ML estimates for known or invented materials (not first-principles results):

With ML-r²SCAN, we obtain for the (201) surface of Ca2La14In7AuC4 in C2/m a WF of 2.8 eV.
Calculations on the (201) surface plane of CePtSi$_2$ in Cmcm, No. 63 with ML-r²SCAN yield a WF of 3.9 eV.
With ML-r²SCAN, we obtain for the (10-10) surface of Sc3NbN4 in P63/mmc a WF of 2.9 eV.
With ML-r²SCAN, we obtain for the (012) surface plane of TaIrB in Pnma, No. 62 a WF of 4.6 eV.
Calculations on the (221) surface plane of YPd$_4$In$_7$ in P$\bar{1}$, No. 2 with ML-r²SCAN yield a WF of 4.1 eV.
Calculations on the (110) surface of Ta4GaSi in P4/mcc with ML-r²SCAN yield a WF of 4.0 eV.
With ML-r²SCAN, we obtain for the (110) surface plane of Ta in Pm$\bar{3}$n, No. 223 a WF of 4.0 eV.
With ML-r²SCAN, we obtain for the (211) surface plane of MgPt$_2$Cu in Fm$\bar{3}$m, No. 225 a WF of 4.4 eV.